Task: estimate the ML-r2SCAN result for orthorhombic Co5BaSb2 [Immm, #71].
Answer: ε″ (interband, 2 eV) 16.5

Task: estimate the ML-r²SCAN+U and HSE06 result for trigonal TiVO4 [P31c, #159].
Answer: ionic dielectric constant ε_ion 22.2

Q: What does ML-r2SCAN give for RbMn2CeF8 [I422]?
A: The asymptotic Curie temperature is -39 K.

Task: estimate the ML-r2SCAN result for Y3Hg4S8 [C2/m].
Answer: lowest plasmon energy ħω_pl 4.8 eV

Task: estimate the ML-r2SCAN result for Si8Bi [I4/mmm].
Answer: minimum Drude plasma frequency over polarization directions 2.74 eV

Q: What does ML-r²SCAN+rVV10 give for hexagonal AgCa13K2Sb2 [P-62m, #189]?
A: The DOS at the Fermi level is 0.660 per eV per atom.

Q: What does ML-r²SCAN+U shifted to the HSE06 gap give for MnCoF4 [Cmmm]?
A: The birefringence at a wavelength of 589 nm is 0.028.

Task: estimate the ML-r²SCAN+rVV10 result for Sr2PtGe2 [C2/m].
Answer: hyperbolic window width 0.058 eV